amorphous W70La14Si16 by ML-r2SCAN (remark: a learned potential made the glass) → density 13.68 g/cm^3
Li2Mg2Rh2B in I4/mmm by ML-r2SCAN → E_form -0.35 eV atom⁻¹
In0.5625Ga0.4375As/In0.1875Ga0.8125As0.25Sb0.75 interface grown on InP(001) by ML-HSE06 + spin-orbit coupling (remark: this method failed a lab check) → Ec(second layer) - Ec(first layer) 0.56 eV
ZrNCl in R-3m, no. 166 by ML-r2SCAN and r2SCAN+rVV10 → high-frequency dielectric constant 5.20